Surrogate-model predictions

TaC (Fm-3m), vanadium migration by the vacancy mechanism, rock-salt, on C's site, paired with a vacancy of C by estimated DFT (r2SCAN) -> migration barrier 3.94 eV
fluorite-type NiSi2 (Fm-3m, no. 225), Ag–vacancy pair moving on the Si sublattice by ML-DFT (r2SCAN) -> migration barrier 1.75 eV
hexagonal BN, H in an interstitial position neighboring Sn replacing B by ML-hybrid DFT (HSE06) (remark: shallow levels aren't counted) -> ε(0/−2) − E_v 5.19 eV
anatase (O2Ti), Te replacing O neighboring In replacing Ti by ML-estimated hybrid DFT (HSE06) (remark: shallow levels aren't counted) -> ε(+7/+5) − E_v 1.04 eV
sapphire (Al2O3), F in an interstitial position neighboring Mo replacing Al by surrogate hybrid DFT (HSE06) -> E_bind (> 0 is attractive) for Mo_Al (q = -1) + F_i (q = -1) ⇌ (Mo_Al-F_i) (q = -2) 0.1 eV
sinoite (N2OSi2), Zr replacing Si neighboring Te replacing N by estimated hybrid DFT (HSE06) -> E_bind (> 0 is attractive) for Te_N (q = -1) + Zr_Si (q = -2) ⇌ (Te_N-Zr_Si) (q = -3) 0.36 eV
C (Fd-3m), S on C's site next to interstitial Ni by ML-predicted hybrid DFT (HSE06) -> E_bind (> 0 is attractive) for E_F at the CBM 2.51 eV
AsGa, Cd_i diffusion, 2+ charge state by ML-estimated DFT (r2SCAN) -> migration barrier 0.59 eV
GaSb, Se replacing Sb neighboring Cl replacing Sb by estimated hybrid DFT (HSE06) (remark: shallow levels aren't counted) -> ε(+3/+2) − E_v 0.11 eV
wurtzite AlN (P63mc), Si on N's site next to Ti on Al's site by estimated hybrid DFT (HSE06) (remark: shallow levels aren't counted) -> ε(−1/−2) − E_v 5.54 eV
rhombohedral FOY (R-3m, no. 166), Pt_i diffusion, 2+ charge state by estimated hybrid DFT (HSE06) -> migration barrier 1.91 eV
2H-MoS2, Sn replacing Mo neighboring As replacing S by ML-predicted hybrid DFT (HSE06) (remark: shallow levels aren't counted) -> ε(−1/−2) − E_v 0.96 eV
zircon (O4SiZr), C in an interstitial position neighboring Ca replacing Si by ML-estimated hybrid DFT (HSE06) (remark: shallow levels aren't counted) -> E_c − ε(+3/+2) 5.7 eV
Ge (Fd-3m), Cd migration by the vacancy mechanism, diamond-cubic, on Ge's site, paired with a vacancy of Ge, charge -2 by estimated hybrid DFT (HSE06) -> migration barrier 1.27 eV
zinc-blende InP (F-43m), Ba on In's site next to interstitial Cu by ML-hybrid DFT (HSE06) -> E_bind (> 0 is attractive) for Ba_In (q = 0) + Cu_i (q = +1) ⇌ (Ba_In-Cu_i) (q = +1) 0.32 eV
2H-S2W (P63/mmc, no. 194), Se replacing S neighboring Al replacing W by ML-hybrid DFT (HSE06) -> E_bind (> 0 is attractive) for Al_W (q = -1) + Se_S (q = 0) ⇌ (Al_W-Se_S) (q = -1) 0.02 eV